MoMgF₆ (#148) / ML-r²SCAN+U and HSE06 / static dielectric constant 5.22
BiSn₃Pr₂B₃O₁₅ (#4) / ML-r²SCAN / electronic permittivity 4.00
Pd₆MnNaCs₂ (#139) / ML-r²SCAN / formation energy -0.08 eV per atom
Au(001) on LiF(001) (rock salt structure) / ML-r²SCAN+rVV10 (remark: this method failed a lab check) / work of separation 0.40 J/m²
AgBSe₂ (#122) / ML-r²SCAN / electronic permittivity 8.2
C₁₀H₁₀N₂O₂ (#216), 300 K / ML-r²SCAN / isotopically pure lattice thermal conductivity 2.54 W/(m K)
Dy2ZrO5 (Cmcm) / ML-HSE06, on the structure from r²SCAN / electronic permittivity 3.47
InP/In₀.₁₈₇₅Al₀.₈₁₂₅As₀.₆₈₇₅Sb₀.₃₁₂₅ heterostructure (substrate: In₀.₈₇₅Al₀.₁₂₅As(001)) / ML-HSE06 with spin–orbit coupling (remark: this method failed a lab check) / electron barrier from the first layer into the second 0.65 eV
Cd₅Zn₄Mg₆C₅(001) surface (#14) / ML-r²SCAN / work function 4.08 eV
InAu₃AgPd₅ (#123) / ML-HSE / estimated band gap 0.00 eV
amorphous Si41Mg40Y19 oxynitride with 19% N / ML-HSE (remark: a learned potential made the glass) / estimated gap with tail states 4.38 eV
Fm-3m HfB12(111) on P63/mmc MoS2(0001), fit 2 / ML-r²SCAN+rVV10 (remark: this method failed a lab check) / work of separation 0.66 J/m²
Zn(0001)/B-ended YB₂(0001) interface / ML-r²SCAN+rVV10 (remark: this method failed a lab check) / work of separation 2.57 J/m²
Au₆MgSc₂(100) surface (#12) / ML-r²SCAN / work function 4.29 eV
Ca0.5Pb0.5SnO3/Ba0.5Sr0.5Sn0.5Ti0.5O3 on PbZr0.25Sn0.75O3(001) / an ML model of a dielectric-dependent hybrid with spin–orbit coupling (remark: this method failed a lab check) / hole barrier from the first layer into the second 0.81 eV
GaP₁₋ₓSbₓ (x = 0.75)/Si₁₋ₓGeₓ (x = 0.71875) heterostructure (substrate: Si(001)) / ML-HSE06 with spin–orbit coupling (remark: this method failed a lab check) / electron barrier from the first layer into the second -0.04 eV